These calculated values have been blurred a little, so none is exact

The +3 state of interstitial Ga atoms in BeO (wurtzite) was studied in approximate r2SCAN, where its long-range migration barrier (within the (0 0 1) plane) equals 2.88 eV. Within approximate r2SCAN, Ru(i)(+1) in HfO2 (monoclinic, unpaired electrons: 1) is found to have a long-range migration barrier (within the (1 0 0) plane) of 3.24 eV. The F interstitial with charge -1 in SiC (space group F-43m) (3C) was studied in approximate HSE06 (remark: At the lowest form or the saddle a carrier is only weakly bound, and spreads over much of the supercell; At the highest saddle the closed shell isn't the lowest electronic state), where its hopping barrier for long-range diffusion (in all three dimensions) equals 2.94 eV. Cr_i in charge state +2 in Si2N2O (orthorhombic, unpaired electrons: 4) was studied in approximate r2SCAN, where its migration enthalpy (along [0 0 1]) equals 0.28 eV. Within approximate r2SCAN, Zr atom at an interstitial site [+2] in GaN (wurtzite) is found to have a hopping barrier for long-range diffusion (within the (0 0 1) plane) of 1.95 eV. Within approximate r2SCAN, the +1 state of the B interstitial in litharge-type SnO (remark: r2SCAN's barrier changed by +0.57 eV from the smaller supercell to the larger, so it may not be converged in the cell's size) is found to have a migration enthalpy (within the (0 0 1) plane) of 1.32 eV.